# ML estimates (not calculations)

Task: estimate the ML-r2SCAN + SOC result for C4H5N3S [P-1, triclinic].
Answer: VB spin splitting 0.00 meV

Task: estimate the ML-r2SCAN + SOC result for Sn2BaGe3As6 [P42mc, tetragonal].
Answer: VB spin splitting 2.46 meV